B₁₁Co₈₄Si₅ amorphous alloy
functional: ML-r²SCAN
remark: a learned potential made the glass
mass per unit volume: 8.4 g/cm^3

Al₆₅Zr₃₅ amorphous alloy
functional: ML-r²SCAN
remark: a learned potential made the glass
mass per unit volume: 4.7 g/cm^3

amorphous Co80Ta10Si10 oxide
functional: ML-r²SCAN+rVV10
remark: a learned potential made the glass
mass per unit volume: 5.7 g/cm^3

a-Ga₂₂Ge₃₇Te₄₁
functional: ML-r²SCAN+rVV10
remark: a learned potential made the glass
mass per unit volume: 5.4 g/cm^3

a-Ta₀.₈₅Al₀.₀₉B₀.₀₆O₂.₃₅
functional: ML-r²SCAN+rVV10
remark: a learned potential made the glass
mass per unit volume: 6.9 g/cm^3

Co₄Fe₇₂Si₆Ta₁₈ amorphous alloy
functional: ML-r²SCAN
remark: a learned potential made the glass
mass per unit volume: 9.9 g/cm^3

a-Hf₀.₄₈Ta₀.₄₅Zr₀.₀₇O₂.₂₂₅
functional: ML-r²SCAN+rVV10
remark: a learned potential made the glass
mass per unit volume: 8.4 g/cm^3

amorphous Ti45Ta55
functional: ML-r²SCAN
remark: a learned potential made the glass
mass per unit volume: 11.3 g/cm^3